crystal	symmetry	system	theory	result
orthorhombic zirconyl fluoride	C2221	T = 300 K	ML-r2SCAN+rVV10	phonon frequency below which 90% of the heat is carried 224 cm^-1
tetragonal Pd4Zn3ScSr2	P-4m2	-	ML-r2SCAN	inverse volume compressibility 74 GPa
orthorhombic As2Pt3O8	Pbam	-	ML-r2SCAN	hole effective mass along the c axis 1.11 m_e
tetragonal NaK2P4	P4122	-	ML-r2SCAN+rVV10	energy separation between the two lowest conduction bands 0.01 eV